Wherever a method is named below, the value is a machine-learned estimate of what it would give, not a calculation or measurement. Some random noise has been added.

We consider a defect pair in SiC (P63mc) with an interstitial Hf atom next to the P-on-Si substitution, for which the ML-estimated HSE06 defect-pair binding energy (all species neutral, positive for attraction) is 0.9 eV.
For the binding energy of BN (F-43m) containing the Ni_i defect and the Ti_B substitutional defect as nearest neighbours (remark: all defects neutral), ML-estimated HSE06 yields 1.51 eV.
The value we adopt for the ML-estimated HSE06 binding energy (separated minus paired, all defects neutral) of one Ge atom in place of a host La atom and Pt at an interstitial site in adjacent positions in the La2O3 (P-3m1) lattice is 2.5 eV.
Our ML-estimated HSE06 estimate of the neutral binding energy (referenced to the two isolated neutral defects, positive if pairing is favoured) for Co occupying one Si site next to one Se atom in place of a host O atom in Si2N2O is about 2.1 eV.
Result for fluorite CaF2 containing the Li interstitial and the Bi_F substitutional defect as nearest neighbours, ML-estimated HSE06 level, neutral complex binding energy: 4.1 eV.
This section concerns an extra Fe atom between lattice sites in the first coordination shell of an extra Co atom between lattice sites in zinc-blende AlAs, whose binding energy (drop in energy from two distant neutral defects to one neutral pair) in ML-estimated HSE06 is 0.9 eV.
Within the ML-estimated HSE06 approximation, the pair binding energy for the 1NN complex of Sn substituting for Zn with Sb on the O sublattice in wurtzite ZnO (remark: all defects neutral) takes the value 1.5 eV.
Density functional theory with ML-estimated HSE06 puts the binding energy for interstitial Sc and the Hf_W substitutional defect on neighbouring sites in bulk 2H-WS2 (remark: all defects neutral) at about 1.8 eV.
The entry for the nearest-neighbour configuration of Bi at a site normally held by O and an interstitial F atom in anatase TiO2 records the ML-estimated HSE06 association energy (energy released on pairing, with all species neutral) as 3.1 eV.
We report the ML-estimated HSE06 pair binding energy (neutral charge states, negative if unbound) for a defect pair in wurtzite GaN with an interstitial Fe atom next to Ni at a site normally held by Ga as about 2.7 eV.
ML-estimated HSE06 binding energy (cost of moving the two defects far apart, all species neutral) for Ga on the Ti sublattice immediately neighbouring a vacancy on the O sublattice in rutile TiO2: about 2.9 eV.
In ML-estimated HSE06, the neutral binding energy (referenced to the two isolated neutral defects, positive if pairing is favoured) associated with CeO2 in which a single Ce vacancy has captured the H interstitial is about 3.8 eV.
For a system consisting of a pair of adjacent defects in Ga2O3 comprising Ca substituting for Ga and Co at an interstitial site, the ML-estimated HSE06 binding energy (separated minus paired, all defects neutral) is about 4.35 eV.
When the centre in orthorhombic Si2N2O resulting from the capture of Li at an interstitial site by an empty Si lattice site is treated with ML-estimated HSE06, the neutral-pair binding energy is 6.9 eV.
